Output of a DFT surrogate for known or invented materials (not first-principles results):

tetragonal Ni2CuAgAu4 (space group P4/mmm, no. 123) by ML-r²SCAN -> ε″ (interband, 2 eV) 16.4
orthorhombic Ca3Pd2P3 (space group Cmcm, no. 63) by ML-r²SCAN -> ε″ (interband, 2 eV) 9.2
trigonal MgCu4As2 (space group P-31m, no. 162) by ML-r²SCAN -> ε″ (interband, 2 eV) 23.3
orthorhombic ScMn5Si2 (space group Immm, no. 71) by ML-r²SCAN -> ε″ (interband, 2 eV) 20.9
cubic BaSrBiTe6N (space group Fm-3m, no. 225) by ML-r²SCAN -> ε″ (interband, 2 eV) 4.44
Co3Cu5Be2 (space group P4/mmm) by ML-r²SCAN -> ε″ (interband, 2 eV) 18.1
hexagonal Cd2HfSn (space group P63/mmc, no. 194) by ML-r²SCAN -> ε″ (interband, 2 eV) 25.8
tetragonal Rh6CuPt (space group P4/mmm, no. 123) by ML-r²SCAN -> ε″ (interband, 2 eV) 27.6
LaY5Zn3Pd3 (space group C2/m) by ML-r²SCAN -> ε″ (interband, 2 eV) 13.9
tetragonal BaTiNb4B13 (space group I4/mcm, no. 140) by ML-r²SCAN -> ε″ (interband, 2 eV) 17.0
tetragonal Ti4MnCo (space group P4/mmm, no. 123) by ML-r²SCAN -> ε″ (interband, 2 eV) 22.8
tetragonal Rh2WNi (space group P4/mmm, no. 123) by ML-r²SCAN -> ε″ (interband, 2 eV) 42.9